# A fitted model's guesses for materials that may not exist (not calculations)

When Zr5CaAl4 in C2/m is calculated with ML-DFT (r2SCAN), the interband contribution to ε2 at 3 eV is 14.2. We ran ML-DFT (r2SCAN) on Ca2FeCo5PPt8 in P-6m2 and found that its luminous transmittance of a 10 nm thick film is 19.9 %. We ran ML-r2SCAN+U+rVV10 on KMn5H12 in Immm and found that its spin polarisation at the Fermi level is 3 %. When Os3GeC in Cmcm is calculated with ML-DFT (r2SCAN), the reflectance at 650 nm is 53.6 %.